These calculated values have been blurred a little, so none is exact

With approximate HSE, we obtain for a Cl-for-O substitution complexed with a Ti-for-Ga substitution in monoclinic Ga2O3 a binding energy Eb (energy released on pairing) for neutral pair from neutral constituents of -0.05 eV.

With approximate HSE, we obtain for a S-for-O substitution complexed with a Sn-for-Hf substitution in monoclinic HfO2 (remark: a level of S_O–Sn_Hf may be missing) a (4+/2+) thermodynamic transition level above the valence band edge of 0.84 eV.